Machine-learning estimates, not calculations

estimated r²SCAN+rVV10 gives NaHF₂(01-12) on top of trigonal SiO₂(10-11) a work of separation of 1.51 J/m².

estimated r²SCAN+rVV10 gives CuAl(10-1) on top of YCu₅(10-10) a work of separation of 3.22 J/m².